Estimated by a model fitted to DFT

ML-r2SCAN+rVV10 run on tetragonal AgYTe2(001) on a tetragonal BaS3(100) substrate finished: work of separation = 0.62 J m⁻²
ML-r2SCAN+rVV10 run on Pm-3m VTc(111) on Pmmn Cu3Sn(021) finished: work of separation = 3.74 J m⁻²
ML-r2SCAN+rVV10 run on hexagonal Hf(10-11) on a δ-Ni2Si(001) substrate finished: work of separation = 5.32 J m⁻²
ML-r2SCAN+rVV10 run on cubic TbHg(100) on a TiO2(112) (I41/amd) substrate (remark: this method failed a lab check: work of separation) finished: work of separation = 2.73 J m⁻²
ML-r2SCAN+rVV10 run on hexagonal Hf5Si3(10-11) on a cubic MgAl2O4(110) substrate (remark: this method failed a lab check: work of separation) finished: work of separation = 1.64 J m⁻²
ML-r2SCAN+rVV10 run on hexagonal Sr(10-11) on a CrB-type TaB(001) substrate finished: work of separation = 1.94 J m⁻²
ML-r2SCAN+rVV10 run on Ta(110)–Li3PO4(010) (lithiophosphate type) interface (remark: this method failed a lab check: a work of adhesion's change between two substrates) finished: work of separation = 0.77 J m⁻²
ML-r2SCAN+rVV10 run on Ce(111)–Al-terminated Ti2AlC(0001) (211 MAX type) interface (remark: this method has passed no lab check, and failed one on pairs that react) finished: work of separation = 2.52 J m⁻²